Surrogate-model predictions

formula, functional, remark, work of separation [J m-2]
InP (110)/LaLuO3 (100), surrogate r2SCAN+rVV10, -, 1.37
R-3c Zr3O(10-11) on P63mc ZnO(11-20), surrogate r2SCAN+rVV10, this method failed a lab check: work of separation, 3.65
ScPtSb (110)/RuSb2 (110), surrogate r2SCAN+rVV10, -, 1.59
Mg2Ge (110)/KF (100), surrogate r2SCAN+rVV10, -, 0.55
Mg2PN3 (100)/SnNb2O6 (100), surrogate r2SCAN+rVV10, -, 1.15
ScNiBi (100)/Cu2ZnGeTe4 (001), surrogate r2SCAN+rVV10, -, 1.95
K2SO4 (100)/MgBr2 (0001), surrogate r2SCAN+rVV10, -, 0.14
Na (110)/CuAu (001), surrogate r2SCAN+rVV10, -, 1.55
CuZn (110) on olivine-type BeAl2O4 (100), surrogate r2SCAN+rVV10, this method failed a lab check: a work of adhesion's change between two substrates, 1.31
t-HfO2 (100)/rhombohedral GeTe (11-20), surrogate r2SCAN+rVV10, -, 0.61
Cmce KO(110) on Fm-3m KH(100), surrogate r2SCAN+rVV10, -, 0.38
I-42d CuAlS2(101) on Fd-3m ZnAl2O4(110), surrogate r2SCAN+rVV10, -, 1.5